Estimates from a network trained on simulations for known or invented materials:

ML-r2SCAN meta-GGA run on Hf3PdAu2In2Mg in Amm2 finished: 400–700 nm absorption cross section per volume of a sphere in water in the small-particle limit = 14.5 μm²/μm³